Calculated results with some random noise added

## monoclinic HfO2, complex of a scandium atom occupying a hafnium site and a hydrogen interstitial
approximate HSE06 results
fixed-charge binding energy for Sc_Hf(-1) + H_i(-1) → Sc_Hf–H_i(-2): -0.24 eV

## wurtzite AlN (space group P63mc), Mg on Al's site next to Si on Al's site
approximate HSE06 results
binding energy of the pair in charge state 0: 0.28 eV

## alpha-quartz SiO2 (space group P3221), B on Si's site next to C on O's site
approximate HSE06 results
remark: B_Si–C_O(+3) may not be converged; the host may rearrange around B_Si–C_O(+3)
binding energy when E_F lies at the valence band's top: 5.45 eV

## alpha-Al2O3, Cl on O's site next to F on O's site
approximate HSE06 results
neutral-state association energy: 2.74 eV

## hexagonal GaN, Ca-on-Ga substitution adjacent to Sn substituting for Ga
approximate HSE06 results
pair binding energy for a Fermi level at mid-gap: 0.53 eV

## HfZrO4 (space group Pc), C_O substitution paired with a H atom at an interstitial site, an ordered alloy
approximate HSE06 results
binding energy (positive if they attract) (between neutral defects): 3.34 eV

## bixbyite In2O3 (space group Ia-3), interstitial O paired with interstitial O
approximate HSE06 results
binding energy (positive if they attract) (between neutral defects): 0.62 eV

## diamond, O_C-V_C complex
approximate HSE06 results
binding energy for O_C(-1) + v_C(-1) → O_C–v_C(-2): 3.67 eV

## β-Ga2O3, Ti-on-Ga substitution with a single C atom replacing O as its nearest neighbour
approximate HSE06 results
remark: C_O–Ti_Ga(+6) has rearranged away from the named sites; C_O–Ti_Ga(+6) may not be converged; the host may rearrange around C_O–Ti_Ga(+6); C_O(+5) may not be converged
binding energy (positive if they attract) (Fermi level at the host's own trapped hole's level): -1.41 eV

## m-ZrO2, Si_Zr substitution paired with Sr substituting for Zr
approximate HSE06 results
remark: the host may rearrange around Si_Zr–Sr_Zr(0); the host may rearrange around Sr_Zr(+2)
binding energy evaluated at the host's own trapped hole's level: 0.59 eV

## bulk hexagonal BN, Be_B-C_N complex
approximate HSE06 results
association energy for Be_B(-1) + C_N(-1) → Be_B–C_N(-2): -0.86 eV

## rutile GeO2 (space group P42/mnm), Al substituting for Ge and the H interstitial on neighbouring sites
approximate HSE06 results
binding energy, neutral complex from neutral partners: 3.97 eV